Approximate values from a learned model for known or invented materials (not simulated directly):

crystal & symmetry & case & theory & remark & result \\
\hline
Zr$_{16}$Co$_{12}$NiAu$_{7}$ & P6/mmm & - & ML-r2SCAN & - & shear modulus 53 GPa \\
Sn(100) on CaF2(110) (fluorite structure) & - & - & ML-r2SCAN+rVV10 & this method failed a lab check & interface separation energy 0.3 J m⁻² \\
Cd(10$\bar{1}$0)/SnS monolayer contact & - & - & ML-r2SCAN+rVV10 & - & W$_{ad}$ (unrelaxed) 0.5 J m⁻² \\
Cu$_{2}$MoSe$_{4}$(001) surface & I$\bar{4}$2m & - & ML-r2SCAN+rVV10 & - & valence band maximum below the vacuum level 5.5 eV \\
β-Al$_{0.25}$In$_{0.25}$Ga$_{1.5}$O$_{3}$/β-(In$_{0.125}$Ga$_{0.875}$)$_{2}$O$_{3}$ interface on a ($\bar{2}$01) β-Al$_{0.5}$Ga$_{1.5}$O$_{3}$ substrate & - & - & an ML model of a dielectric-dependent hybrid + SOC & this method failed a lab check & conduction band offset ΔE$_{c}$ (positive if lower in β-Al$_{0.25}$In$_{0.25}$Ga$_{1.5}$O$_{3}$) -0.2 eV \\
BeSiSb$_{2}$ & I$\bar{4}$2d & substitutional aluminum on the beryllium site (AlBe) & ML-r2SCAN with HSE06 band edges & further charges may be stable & trap level E$_{t}$ − E$_{v}$ (+/0) 1.0 eV \\
Cmcm AgCuS(010) deposited on P4$_{2}$/mnm MgSb$_{2}$O$_{6}$(100) & - & - & ML-r2SCAN+rVV10 with HSE06 band edges & - & valence band offset ΔE$_{v}$ (positive if lower in MgSb$_{2}$O$_{6}$) 3.0 eV \\
amorphous Sn50Ga23N19Hf8 oxide & - & - & ML-r2SCAN with HSE06's shift & a learned potential made the glass; this method failed a lab check & estimated Tauc gap 3.0 eV \\
ScGa on 4H-SiC(0001) & - & - & ML-r2SCAN with HSE06 band edges & this method failed a lab check & electron injection barrier 1.2 eV \\
Cu$_{15}$Sn$_{4}$ & I$\bar{4}$3d & vacancy-mediated tin self-diffusion, path: the easiest & ML-r2SCAN on a learned potential's paths & - & migration barrier E$_{m}$ 0.9 eV \\
Fm$\bar{3}$m Al(100) deposited on R3m Sb$_{2}$TeSe$_{2}$(0001) & - & - & ML-r2SCAN+rVV10 with HSE06 band edges & this method failed a lab check & electron injection barrier -0.2 eV \\
Mg7In4Ag4Se2 & I4/mmm & - & ML-r2SCAN & - & compression modulus 55 GPa \\
Ag(001) on W2C(111) (ζ-Fe2N structure) & - & - & ML-r2SCAN+rVV10 & this method failed a lab check & interface separation energy 2.5 J m⁻² \\
Ba$_{6}$PtRu$_{5}$O$_{18}$(10$\bar{1}$4) surface & R$\bar{3}$m & - & ML-r2SCAN & - & valence band maximum below the vacuum level 3.6 eV \\
C5O(AsO4)6 & P-31c & - & ML-r2SCAN+rVV10 & - & m$_{e}$* 0.8 m_0 \\
Pm$\bar{3}$m RbMnF$_{3}$(100) deposited on Fm$\bar{3}$m Au(111) & - & - & ML-r2SCAN+rVV10 & this method failed a lab check & work of separation per unit area 0.8 J m⁻² \\
AlSnF$_{5}$ & C2/c & at 300 K & ML-r2SCAN & - & isotopically pure lattice thermal conductivity 1.8 W/m-K \\
Ta2W & Cmcm & (041) surface & ML-r2SCAN & - & WF 4.1 eV \\
Cs$_{2}$CoF$_{4}$ & I4/mmm & - & ML-HSE06 & - & estimated VBM–CBM gap 5.1 eV \\
Ni$_{2}$Ga$_{2}$O$_{5}$ & Imm2 & - & ML-r2SCAN & - & static dielectric constant ε$_{0}$ 10 \\
Y$_{2}$IrGa$_{8}$ & P4/mmm & - & ML-r2SCAN & - & Drude plasma frequency 5.1 eV \\
Y$_{2}$Cr$_{3}$FeNi$_{6}$(100) surface & Ama2 & - & ML-r2SCAN & - & surface energy σ 1.9 J m⁻² \\
InGaAs (68.75% In)/ZnSe interface on a (110) GaAs substrate & - & - & ML-HSE06 + SOC & this method failed a lab check & valence band offset ΔE$_{v}$ (positive if lower in ZnSe) 1.2 eV \\
Sr$_{2}$SBr$_{2}$ & C2 & - & ML-r2SCAN+rVV10 & - & Tr(κ$_{L}$)/3 of the isotopically pure material at 300 K (BTE, r2SCAN functional) 1.3 W/m-K \\